| Compound | Symmetry | Case | Functional | Remark | Result |
|---|---|---|---|---|---|
| BrCuO2Sr2 | R-3m | N-for-O substitution | ML-HSE06 | further charges may be stable | ε(+/0) − Ev 0.8 eV |
| 1T-TaS2–ML MoSi2N4 interface | - | - | ML-r2SCAN+rVV10 | - | work of separation without relaxation 0.3 J/m2 |
| C4MoZr3 | R-3m | neutral vacant C site, C-rich | ML-r2SCAN | - | formation energy 0.2 eV |
| Ba2Ge3O8 | P-3 | (10-11) surface, from the bulk band edges | ML-r2SCAN | - | E_vac − E_VBM 6.7 eV |
| Br3Cu4S3Zn4 | I-4m2 | - | ML-r2SCAN+rVV10 | - | estimated E_gap 0.0 eV |
| melt-quenched amorphous Ge-Se-Te-S (26 at.% Se, 23 at.% Te and 5 at.% S, balance Ge) | - | - | ML-r2SCAN with HSE06's shift | a learned potential made the glass; this method failed a lab check | estimated Tauc band gap 0.6 eV |
| amorphous Ta33W29Zn23Ga15 oxide | - | - | ML-r2SCAN+rVV10 | a learned potential made the glass | volumetric mass density 6.3 g/cm^3 |
| LiBeP | P4/nmm | V on Li's site | ML-DD-RSH-CAM | further charges may be stable | ε(+/0) − Ev 1.3 eV |
| Mn4Si3 | P-31m | neutral Si vacancy, Si-rich | ML-r2SCAN | - | formation energy 2.1 eV |
| (0001) Ca3H9La surface | P3m1 | - | ML-r2SCAN+rVV10 | - | E_vac − E_VBM 4.6 eV |
| CI3LiO2Sr2 | Fd-3m | - | ML-r2SCAN | - | electron effective mass 1.2 mₑ |
| MgTe3Zn2 | P21/c | temperature: 300 | ML-r2SCAN | - | isotopically pure average lattice thermal conductivity at 300 K (r2SCAN, BTE) 5 W m⁻¹ K⁻¹ |
| Mg8OSe9Te2Zn4 | P3 | temperature: 300 | ML-r2SCAN+rVV10 | - | isotopically pure average lattice thermal conductivity at 300 K (r2SCAN, BTE) 6 W m⁻¹ K⁻¹ |
| (011) AsSe2Te surface | P1 | - | ML-r2SCAN+rVV10 | - | surface formation energy 0.2 J/m2 |
| HfS5SnSr | C2/m | neutral vacant S site, S-rich | ML-r2SCAN | - | formation energy 1.3 eV |
| Zr | P63/mmc | dilute Al solute | ML-r2SCAN | - | impurity solution energy relative to its pure element -0.8 eV |
| β-(Al0.75In0.25)2O3/β-(Al0.625Ga0.375)2O3 heterostructure, coherently strained to (010)-oriented β-Ga2O3 | - | - | an ML model of a dielectric-dependent hybrid + spin-orbit coupling | this method failed a lab check | Ec(second layer) - Ec(first layer) 0.5 eV |
| C3Sc4 | I-43d | N-for-C substitution | ML-HSE06 | further charges may be stable | ε(+/0) − Ev 1.0 eV |
| melt-quenched amorphous AlSiTaON (21.3 at.% Al, 14.6 at.% Si, 3.6 at.% Ta, 41.1 at.% O and 19.4 at.% N) | - | - | ML-r2SCAN | a learned potential made the glass | estimated band gap (tail states included) 3.0 eV |
| GdLuO3 | Pnma | - | ML-HSE06, on the structure from r2SCAN | - | ion-clamped dielectric constant from the HSE06 hybrid functional 4.0 |
| PbS2Sn | Pmn21 | - | ML-HSE06 | - | estimated E_gap 1.2 eV |
| O19Ti8Yb2 | Amm2 | - | ML-r2SCAN+U | - | compression modulus 184 GPa |
| Au3GaSr | P4/nmm | - | ML-r2SCAN | - | estimated E_gap 0.0 eV |
| Ag2ReO3 | P63/mcm | - | ML-r2SCAN | without LO-TO splitting | ω_max(Γ) 847 cm⁻¹ |
| melt-quenched amorphous niobium titanium oxide (Nb0.6Ti0.4O2.3) | - | - | ML-r2SCAN+rVV10 | a learned potential made the glass | volumetric mass density 4.2 g/cm^3 |
| interface between CuS and SiGe(110) | - | - | ML-r2SCAN with HSE06 band edges | this method failed a lab check | n-type barrier height 0.6 eV |
| AlAs0.4375P0.0625Sb0.5/MgSTe (25% Te) heterostructure, coherently strained to (001)-oriented GaAs | - | - | ML-HSE06 + spin-orbit coupling | this method failed a lab check | Ec(second layer) - Ec(first layer) 0.2 eV |
| BNTi3 | C2/c | - | ML-r2SCAN | - | E_f -1.2 eV atom⁻¹ |
| amorphous In6Te94 | - | - | ML-r2SCAN+rVV10 | a learned potential made the glass | volumetric mass density 5.8 g/cm^3 |
| cubic RuAl(110) with a cubic RbBr(100) overlayer | - | - | ML-r2SCAN+rVV10 | this method failed a lab check | ideal work of separation 0.5 J/m2 |
| AlAs/In0.1875Al0.8125As0.125P0.875 on GaAs(001) | - | - | ML-HSE06 + spin-orbit coupling | this method failed a lab check | Ev(first layer) - Ev(second layer) 0.2 eV |
| GaAsSb (43.75% Sb)/Al0.6875Ga0.3125As0.6875Sb0.3125 heterostructure, coherently strained to (001)-oriented Al0.625Ga0.375As | - | - | ML-HSE06 + spin-orbit coupling | this method failed a lab check | Ev(first layer) - Ev(second layer) 0.4 eV |